{"formula": "Zn2Si2As3Sb", "sg": "C2", "case": "Sb vacancy", "xc": "ML-DD-RSH-CAM", "remark": "further charges may be stable", "E(0/-1) - E_VBM [eV]": 0.37}
{"formula": "BaCaSn₂Te₂O₁₂", "sg": "P2₁, No. 4", "xc": "ML-r2SCANh", "static dielectric constant κ": 10.5}
{"formula": "HfSe₂ monolayer/NiAl(110) interface", "xc": "ML-r2SCAN+rVV10", "unrelaxed work of separation W_sep [J m-2]": 0.50}
{"formula": "largely disordered LaSc–a-HfO₂ interface", "xc": "ML-DFT (r2SCAN)", "remark": "a learned potential made the glass; this method failed a lab check", "Φ_m,eff [eV]": 3.35}
{"formula": "Zn₀.₆₂₅Cd₀.₃₇₅S₀.₅Se₀.₅/GaP heterostructure (substrate: In₀.₁₈₇₅Al₀.₈₁₂₅P(001))", "xc": "ML-HSE06 + spin-orbit coupling", "remark": "this method failed a lab check", "hole barrier from Zn₀.₆₂₅Cd₀.₃₇₅S₀.₅Se₀.₅ into GaP [eV]": -0.61}
{"formula": "Ag₂InGaO₄", "sg": "P3̄m1, No. 164", "case": "Ag-on-In antisite (Ag_In)", "xc": "ML-r2SCAN with HSE06 band edges", "remark": "further charges may be stable", "E(0/-1) - E_VBM [eV]": 1.56}
{"formula": "C₁₀H₁₁Br₃O₄", "sg": "P1̄, No. 2", "xc": "ML-r2SCAN+rVV10", "estimated energy band gap [eV]": 3.40}
{"formula": "ScCu contact on CdTe(110)", "xc": "ML-r2SCAN with HSE06 band edges", "remark": "this method failed a lab check", "electron Schottky barrier [eV]": -0.11}